Properties predicted by machine learning for known or invented materials (not first-principles results):

[ML-r2SCAN+rVV10 with HSE06 band edges] Pb(100)/ML PbI2 junction (remark: this method failed a lab check): electron barrier = -0.24 eV
[ML-r2SCAN+rVV10 with HSE06 band edges] ZrSiTe/ML PtS2 junction (remark: this method failed a lab check): electron barrier = 0.83 eV
[ML-r2SCAN+rVV10 with HSE06 band edges] Cu(110)/ML SnSe2 junction (remark: this method failed a lab check): electron barrier = 0.22 eV
[ML-r2SCAN+rVV10 with HSE06 band edges] NiSi2(111)/ML GaTe junction (remark: this method failed a lab check): electron barrier = 0.91 eV
[ML-r2SCAN+rVV10 with HSE06 band edges] Pd(100)/ML SnSe junction (remark: this method failed a lab check): electron barrier = 0.62 eV
[ML-r2SCAN+rVV10 with HSE06 band edges] monolayer GeSe on As(01-12) (remark: this method failed a lab check): electron barrier = 1.17 eV
[ML-r2SCAN+rVV10 with HSE06 band edges] monolayer MoSi2N4 on Td-MoTe2 (remark: this method failed a lab check): electron barrier = 1.03 eV
[ML-r2SCAN+rVV10 with HSE06 band edges] Re(0001)/ML PbI2 junction (remark: this method failed a lab check): electron barrier = -0.09 eV